Estimates, from a fitted model

For each compound: ML-estimated volume per atom [Å³/atom]; ML-estimated bulk modulus [GPa]; ML-estimated thermal conductivity κ [W/(m K)]
ZrCu2Se6F3 20.0 37 1.22
K2Ga2Bi2O7 17.53 46 1.53
hexagonal WSi1.9Ge0.1 (space group P63/mmc) 13.55 220 40.3
MoW2O7 12.02 210 6.1
CaSn2As2 25.8 49 2.17
Bi0.53Sb1.47Se3 27.3 35 0.65
Rb2Cr3Ni2O12 15.39 34 2.43
orthorhombic Ta2Ni4O9 (space group Pbcn) 10.51 180 4.58
BaYAuSe3 26.3 49 0.98
Ba6Na2H8N2O11 14.07 39 1.21
NaV3Te4O16 13.85 49 1.47
SiHgO3 13.26 78 3.45
Ta2CuO6 11.36 200 4.89
MgPrY 30.4 38 7.6
Rb7CaGd2Al15O30 15.12 77 2.30
SrMgSbF 23.8 48 2.62